Machine-learned estimates follow: all values approximate what the named method would give, and none is a calculation or measurement. Some random noise has been added.

As for the Co(0001)-on-orthorhombic perovskite-type LaScO3(100) interface carrying an amount of N equivalent to 0.21 ML (remark: this method failed a lab check: a work of adhesion's change between two substrates), the relaxed work of separation with ML-r2SCAN+rVV10 comes out at 1.3 J/m².
For W substituting for Sc in the first coordination shell of a single N interstitial in bixbyite Sc2O3, the ML-HSE06 neutral binding energy (referenced to the two isolated neutral defects, positive if pairing is favoured) is 3.2 eV.
The table lists the ML-r2SCAN dopant segregation energy (positive if the dopant prefers the semiconductor interior to every interface site) for substitutional As on the Si site at the plane of contact between LaGa2 and Si(001) (remark: an idealized interface) as -1.1 eV.
Method: ML-HSE06; property: neutral-pair binding energy (positive when the pair is more stable than its separate neutral parts); structure: crystalline InGaZnO4, with Ga and Zn ordered in rows with N at an interstitial site sitting right next to Y at a site normally held by Ga; value: 0.09 eV.
With the ML-HSE06 functional, the defect-pair binding energy for Sb at a site normally held by O adjacent to the F_O substitutional defect in Hf0.5Zr0.5O2 in hafnia's polar orthorhombic form, with Hf and Zr in alternate (001) planes (remark: all defects neutral) works out to 2.5 eV.
The ML-HSE06 value of the pair binding energy (energy of the isolated neutral defects minus that of the neutral pair) for the nearest-neighbour configuration of one Ti atom in place of a host Ga atom and S substituting for O in InGaZnO4 is -0.41 eV.
The predicted segregation energy (minimum dopant energy over interface sites minus its energy within the semiconductor) for an interface between YRh (relaxed from COD 2310893) and Si(001) containing the S_Si substitutional defect (remark: an idealized interface), using ML-r2SCAN, is -2.42 eV.
This section concerns La5Si3 on Si(001) with interstitial Nb at the interface (remark: an idealized interface), whose segregation energy per atom (most stable interface position minus a position inside the semiconductor) in ML-r2SCAN is -1.3 eV.
Using ML-r2SCAN+rVV10, we find that the work of separation (relaxed separated slabs minus the joined interface, per unit area, with the impurity on its preferred side) for the CoAl(110)/TaN(11-20) (ε-TaN structure) interface with Mn impurities at 6.4e14 cm⁻² (remark: this method has passed no lab check, and failed one on pairs that react) is about 2.9 J/m2.
ML-r2SCAN+rVV10 | the TiN(001)/MnP-type PtSi(111) boundary decorated with C at 12.8 atoms per nm² (remark: this method has passed no lab check, and failed one on pairs that react) | work of separation | about 1.3 J/m2
[ML-HSE06] The neutral-pair binding energy for the nearest-neighbour pair of Re at a site normally held by Si and substitutional Bi on the Si site in silicon is 1.1 eV.
Note on the amorphous TiZrO4/Ge(001) heterointerface hosting Pt at an interstitial site (remark: an idealized interface; a learned potential made the glass): interfacial segregation energy (energy at the preferred interface site, taking the semiconductor interior as zero) with ML-r2SCAN is -1.3 eV.
The ML-r2SCAN data give the interfacial work of separation (both surfaces relaxed, impurity retained by the one that binds it more strongly) for the interface between In(101) and Al-ended Ti2AlN(0001) (211 MAX structure) containing 13.1 atoms of C per square nanometre (remark: not checked against measurements) as 0.6 J/m².
Method: ML-HSE06; property: binding energy (neutral pair relative to its separate neutral parts, positive if bound); structure: a complex of the O-on-Si substitution and Zr occupying one Ge site at nearest-neighbour separation in SiGe; value: 3.3 eV.
With exchange and correlation described by ML-r2SCAN+rVV10, the relaxed interfacial work of separation for the Rh(001)/AlF3(10-10) (rhombohedral trifluoride structure) interface after the addition of a sheet density of 2.5e14 C atoms per cm² (remark: this method failed a lab check: a work of adhesion's change between two substrates) is 0.1 J/m².
